Estimates for ideal, clean interfaces

| compound | theory | remark | interfacial work of separation [J m-2] |
|---|---|---|---|
| rhombohedral PtCoO2(01-12) on top of tetragonal AlInAs2(001) [zincblende (100)] | ML-r²SCAN+rVV10 | this method failed a lab check: work of separation | 1.08 |
| tetragonal SnF4(001) on top of cubic CdS(110) | ML-r²SCAN+rVV10 | - | 0.31 |
| orthorhombic Ru2Si(010) on top of tetragonal Zr5Te4(110) | ML-r²SCAN+rVV10 | - | 2.04 |
| cubic TlCl(100) on top of rhombohedral RbNdO2(0001) | ML-r²SCAN+rVV10 | - | 0.44 |